Crystal; Symmetry; Functional; Result
ordered LiI₀.₂₅Br₀.₂₅Cl₀.₅; Pmn2₁; ML-r2SCAN+rVV10; universal elastic anisotropy index 0.36
MgIn₂S₂Se₂; C2; ML-r2SCAN+rVV10 and r2SCAN; hole effective mass including the polaron correction 1.12 mₑ